A fitted model's guesses for possibly hypothetical materials:

CoGeI4 [C2/m, no. 12]
functional: ML-r²SCAN+U+rVV10
me*: 3 m_0